PbHfxTi1−xO3 (x = 0.5)/YxBi1−xScO3 (x = 0.5) heterojunction, strained to Ba0.5Sr0.5HfO3 (001) by an ML model of a dielectric-dependent hybrid + spin-orbit coupling (remark: this method failed a lab check) -> ΔEc (Y0.5Bi0.5ScO3 relative to PbHf0.5Ti0.5O3) 0.80 eV